Machine-learning estimates, not calculations

| compound | symmetry | system | method | result |
|---|---|---|---|---|
| 4H-SiC | P63mc | interstitial vanadium (V, which isn't a vacancy) next to interstitial vanadium (V, which isn't a vacancy) | estimated HSE06 | binding energy Eb (EF = Ev + Eg/2, energy released on pairing) 1.3 eV |
| monoclinic HfO2 | - | complex formed by Sn incorporated on the Hf sublattice and a Co interstitial defect | ML-estimated HSE06 | binding energy Eb (Sn_Hf^{-2} + Co_i^{0} -> (Sn_Hf-Co_i)^{-2}, energy released on pairing) 0.47 eV |